Surrogate-model predictions

crystal, theory, remark, work of separation [J/m²]
V₈N(110) with a Ni(110) overlayer, ML-estimated r²SCAN+rVV10, -, 4.95
Im-3m Mo(100) on P63/mmc MnTe(0001), ML-estimated r²SCAN+rVV10, this method failed a lab check: work of separation, 2.08